Within ML-DFT (r2SCAN), cubic TaNbP4C4 in Pm-3m is found to have a bulk modulus of 203 GPa.

Within ML-r²SCAN+rVV10 with HSE06 band edges, the Zn(0001)/Ba3As14(010) contact (remark: this method failed a lab check) is found to have an electron barrier of 0.61 eV.